Learned estimates of DFT results for materials that may not exist

Formula	Symmetry	Case	Method	Remark	Result
Ag3BCu3GaTi8	R-3m, no. 166	-	ML-DFT (PBEsol)	-	resistivity ρ at 300 K 121 micro-ohm cm
Ba2O6YZr(11-1) surface	C2/m, no. 12	-	ML-DFT (r2SCAN)	-	surface energy 0.9 J/m2
TiSe4	C2/c	(10-1) surface	ML-r2SCAN+rVV10	-	surface energy 0.2 J/m2
ErPt2Si	Pnma, no. 62	V_Si (q = 0), Si-rich	ML-DFT (r2SCAN)	-	defect formation enthalpy ΔHf 2.2 eV
BaMnH9	P63/mmc	-	ML-DFT (r2SCAN)	without LO-TO splitting	maximum zone-center phonon frequency (no LO-TO splitting) 2123 cm-1
LaBi2O6	R32	neutral O vacancy, O-rich	ML-DFT (r2SCAN)	-	defect formation enthalpy ΔHf 0.8 eV
CsMnP	P4/nmm, no. 129	-	ML-r2SCAN+rVV10 and HSE06	-	low-frequency dielectric constant 10
Ag alloyed with Sr (T = 500 K)	-	-	ML-DFT (r2SCAN)	-	Gibbs free energy of grain boundary segregation -0.9 eV
ZrPo3	P21/m	Po migration by the vacancy mechanism, path: the easiest	ML-r2SCAN on a learned potential's paths	-	activation barrier for hopping 0.6 eV
Ru6Si5Y	Immm, no. 71	-	ML-DFT (r2SCAN)	-	heat of formation -0.7 eV/atom
P6/mmm BaAg5(0001) on Imma Zn2SnO4(010) [spinel (110)]	-	-	ML-r2SCAN+rVV10 with HSE06 band edges	this method failed a lab check	barrier height ΦBn 0.3 eV
AsBeGaTe(0001) surface	P3m1, no. 156	-	ML-DFT (r2SCAN)	-	IP 5.1 eV
InNi2Zr(100) surface	Fm-3m, no. 225	-	an ML model of the study of adsorption in HSE06 (starting from r2SCAN's structures)	-	ΔE_H* (HSE06) -0.8 eV
tetragonal YPO4(110)/trigonal GeO2(10-10) stack	-	-	ML-r2SCAN+rVV10 with HSE06 band edges	-	valence band offset of YPO4 with respect to GeO2 0.2 eV
a-Mg0.6Hf0.4O1.4–4H-SiC interface	-	-	ML-r2SCAN with hybrid band edges	a learned potential made the glass; this method failed a lab check	conduction band offset of Mg0.6Hf0.4O1.4 with respect to 4H-SiC 0.5 eV
a-AsSeS (atomic ratio As:Se:S = 40:44:16)	-	-	an ML model of a learned potential	-	mass density ρm 3.9 g/cc